Within ML-r2SCAN, Ba3TiO5 (I4/mcm) is found to have a cohesive energy Ec of 5.92 eV atom⁻¹.